Estimated by a model fitted to DFT

Al2O3 (space group R-3c), Na migration by the vacancy mechanism, corundum, on Al's site, paired with a vacancy of Al, charge -5 | ML-predicted DFT-r2SCAN | migration barrier 2.51 eV
tetragonal zirconium oxide, migration of the Se_O–v_O pair, neutral charge state | ML-estimated DFT-r2SCAN | migration barrier 2.86 eV
anatase (titania), H interstitial defect neighboring a Be-on-Ti substitution | ML-DFT-HSE06 (remark: shallow levels aren't counted) | transition level above valence band (+2/+1) 0.68 eV
alpha-germanium, Ni interstitial defect neighboring substitutional Cl | ML-estimated DFT-HSE06 (remark: shallow levels aren't counted) | transition level above valence band (+1/0) 0.47 eV